monoclinic C8H4F4V2O4 [C2/c, #15]
functional: ML-r2SCAN with spin–orbit coupling
E_g (r2SCAN+SOC): 1.72 eV

K4Ti3Se8 [Ccce]
functional: ML-r2SCAN with spin–orbit coupling
E_g (r2SCAN+SOC): 0.91 eV

H4SnSiS6 [Cm]
functional: ML-r2SCAN with spin–orbit coupling
E_g (r2SCAN+SOC): 2.31 eV

KScY2Cl6 [R-3]
functional: ML-r2SCAN with spin–orbit coupling
E_g (r2SCAN+SOC): 0.80 eV

monoclinic Hf4OsBr4 [C2/c, #15]
functional: ML-r2SCAN with spin–orbit coupling
E_g (r2SCAN+SOC): 0.51 eV

monoclinic Rb2PbSn2S4 [C2/m, #12]
functional: ML-r2SCAN with spin–orbit coupling
E_g (r2SCAN+SOC): 1.05 eV

monoclinic ordered TaPtGe0.5Si0.5 [Pm, #6]
functional: ML-r2SCAN with spin–orbit coupling
E_g (r2SCAN+SOC): 0.82 eV

ThBiS2O2Se2 [P4mm]
functional: ML-r2SCAN with spin–orbit coupling
E_g (r2SCAN+SOC): 0.65 eV

Cs2RbSbBr6 [Fm-3m]
functional: ML-r2SCAN with spin–orbit coupling
E_g (r2SCAN+SOC): 2.93 eV

rhombohedral La2CdZrO6 [R-3, #148]
functional: ML-r2SCAN with spin–orbit coupling
E_g (r2SCAN+SOC): 4.22 eV

triclinic CsSrMg2GaSb4 [P-1, #2]
functional: ML-r2SCAN with spin–orbit coupling
E_g (r2SCAN+SOC): 0.41 eV

cubic Fr2AgIrF6 [Fm-3m, #225]
functional: ML-r2SCAN with spin–orbit coupling
E_g (r2SCAN+SOC): 1.67 eV

PbSc2Ta2S9 [Cmcm]
functional: ML-r2SCAN with spin–orbit coupling
E_g (r2SCAN+SOC): 1.07 eV

orthorhombic C7H9ClO3 [P212121, #19]
functional: ML-r2SCAN with spin–orbit coupling
E_g (r2SCAN+SOC): 4.25 eV

C16H15ClN2O2S [P-1]
functional: ML-r2SCAN with spin–orbit coupling
E_g (r2SCAN+SOC): 2.64 eV

monoclinic SO3 [P21/c, #14]
functional: ML-r2SCAN with spin–orbit coupling
E_g (r2SCAN+SOC): 6.23 eV

Cs3K2NpO6 [C2/m]
functional: ML-r2SCAN with spin–orbit coupling
E_g (r2SCAN+SOC): 1.20 eV

hexagonal K2PuH6 [P-62m, #189]
functional: ML-r2SCAN with spin–orbit coupling
E_g (r2SCAN+SOC): 1.20 eV

monoclinic K4PuSn4I4O18 [Pc, #7]
functional: ML-r2SCAN with spin–orbit coupling
E_g (r2SCAN+SOC): 0.81 eV

monoclinic AgSb3Se5 [C2/m, #12]
functional: ML-r2SCAN with spin–orbit coupling
E_g (r2SCAN+SOC): 0.14 eV

rhombohedral Ga2SnBr6 [R3, #146]
functional: ML-r2SCAN with spin–orbit coupling
E_g (r2SCAN+SOC): 2.77 eV

orthorhombic SrLaAl3O7 [Cmm2, #35]
functional: ML-r2SCAN with spin–orbit coupling
E_g (r2SCAN+SOC): 4.98 eV

monoclinic NbSbO4 [Cc, #9]
functional: ML-r2SCAN with spin–orbit coupling
E_g (r2SCAN+SOC): 2.79 eV

monoclinic Hg4RuS6 [Cc, #9]
functional: ML-r2SCAN with spin–orbit coupling
E_g (r2SCAN+SOC): 0.16 eV